Rough figures, taken from calculations and perturbed at random

monoclinic HfO2, complex of substitutional indium on the hafnium site and substitutional carbon on the oxygen site / approximate HSE06 (remark: the host may rearrange around C_O–In_Hf(+2)) / (+2/0) level relative to the valence band maximum 2.97 eV
α-quartz SiO2 (P3221), complex of substitutional gallium on the silicon site and substitutional aluminum on the silicon site / approximate HSE06 / (0/-1) level relative to the valence band maximum 0.87 eV